Estimates for ideal, clean interfaces

[ML-estimated r2SCAN+rVV10] tetragonal ZnSnP2(101) covered by tetragonal CuInS2(101): work of interfacial separation = 1.21 J/m^2
[ML-estimated r2SCAN+rVV10] cubic BaNbO3(100) covered by cubic DyH2(110): work of interfacial separation = 1.92 J/m^2
[ML-estimated r2SCAN+rVV10] cubic Cu3NbS4(100) covered by cubic LiCl(100): work of interfacial separation = 0.45 J/m^2
[ML-estimated r2SCAN+rVV10] bcc Cr(110) covered by AlB2-type YSi2(11-20): work of interfacial separation = 2.95 J/m^2
[ML-estimated r2SCAN+rVV10] orthorhombic LaRh(001) covered by tetragonal Nb5Te4(110): work of interfacial separation = 1.33 J/m^2
[ML-estimated r2SCAN+rVV10] Pnna SnWO4(010) on P-3m1 MgI2(0001): work of interfacial separation = 0.17 J/m^2
[ML-estimated r2SCAN+rVV10] hexagonal MoS2(0001) covered by rhombohedral AlF3(0001): work of interfacial separation = 0.17 J/m^2
[ML-estimated r2SCAN+rVV10] hexagonal Be(0001) covered by fluorite-type PtIn2(111): work of interfacial separation = 1.67 J/m^2
[ML-estimated r2SCAN+rVV10] orthorhombic ScAlO3(001) covered by fcc Ag(110) (remark: this method failed a lab check: work of separation): work of interfacial separation = 0.99 J/m^2
[ML-estimated r2SCAN+rVV10] β′-NbRu(101) covered by tetragonal NbP(101): work of interfacial separation = 4.12 J/m^2
[ML-estimated r2SCAN+rVV10] tetragonal CoPt(101) covered by cubic CoAl(110): work of interfacial separation = 4.49 J/m^2
[ML-estimated r2SCAN+rVV10] ferroelectric orthorhombic HfO2(100) covered by tetragonal Ir3Si(001) (remark: this method failed a lab check: work of separation): work of interfacial separation = 1.91 J/m^2
[ML-estimated r2SCAN+rVV10] cubic Si(110) covered by tetragonal Ni3P(110) (remark: this method failed a lab check: work of separation): work of interfacial separation = 2.57 J/m^2
[ML-estimated r2SCAN+rVV10] Pm-3n Mo3Si(110) on Cmcm TiSi2(021): work of interfacial separation = 4.59 J/m^2
[ML-estimated r2SCAN+rVV10] rock-salt NaI(100) covered by MAX-phase Ti2GaN(10-11) (remark: this method failed a lab check: work of separation): work of interfacial separation = 0.53 J/m^2
[ML-estimated r2SCAN+rVV10] monoclinic PbTi3O7(100) covered by cubic Cu3Au(110) (remark: this method failed a lab check: work of separation): work of interfacial separation = 1 J/m^2